{"compound": "Lu3BiSe6 (lutetium bismuth selenide)", "space_group": "#167", "method": "ML-HSE06", "predicted E_g^SOC [eV]": 1.69}